Estimated by a model fitted to DFT

With ML-estimated r²SCAN+rVV10, we obtain for a ScGe(010) (Cmcm)/KLaO<sub>2</sub>(0001) (R-3m) stack (remark: this method failed a lab check: work of separation) a work of separation (WoS) of 0.3 J m-2.

Calculations on a HfTe<sub>5</sub>(010) (Cmcm)/CdF<sub>2</sub>(111) (Fm-3m) stack with ML-estimated r²SCAN+rVV10 (remark: this method failed a lab check: work of separation) yield a work of separation (WoS) of 0.3 J m-2.

Calculations on a BaMoO<sub>3</sub>(110) (Pm-3m)/InTe(100) (Fm-3m) stack with ML-estimated r²SCAN+rVV10 yield a work of separation (WoS) of 0.8 J m-2.

Calculations on an InPO<sub>4</sub>(010) (Cmcm)/BaSiO<sub>3</sub>(001) (P2<sub>1</sub>2<sub>1</sub>2<sub>1</sub>) stack with ML-estimated r²SCAN+rVV10 yield a work of separation (WoS) of 0.8 J m-2.